Q: What does ML-r2SCAN+rVV10 give for the (210) surface plane of cubic Bi4Ba3 in P213, No. 198 (from the bulk band edges)?
A: The ionization potential is 3.55 eV.

Q: What does ML-DFT (r2SCAN) give for the (001) surface plane of tetragonal ordered Hg0.5Cd0.5Se in P-4m2, No. 115 (from the bulk band edges)?
A: The ionization potential is 5.51 eV.

Task: estimate the ML-hybrid DFT (HSE06) result for the (111) surface plane of cubic RuGaPb4O8 in F-43m, No. 216 (from the bulk band edges).
Answer: ionization potential 4.82 eV

Task: estimate the ML-hybrid DFT (HSE06) result for the (001) surface plane of CaIrO3-type NiNaF3 (from the bulk band edges).
Answer: ionization potential 8.57 eV

Q: What does ML-r2SCAN+U give for the (010) surface of CaCoF5 in C2/c (from the bulk band edges)?
A: The ionization potential is 8.69 eV.

Q: What does ML-hybrid DFT (HSE06) give for the (11-20) surface of CsGaBiH in P3m1 (from the bulk band edges)?
A: The ionization potential is 3.53 eV.

Task: estimate the ML-DFT (r2SCAN) result for the (11-3) surface plane of monoclinic Ti3AlNdPb2SrO12 in C2/c, No. 15 (from the bulk band edges) (remark: 4f levels left out).
Answer: ionization potential 5.98 eV

Q: What does ML-DFT (r2SCAN) give for the (20-21) surface plane of hexagonal AgRbIO6 in P6322, No. 182 (from the bulk band edges)?
A: The ionization potential is 6.31 eV.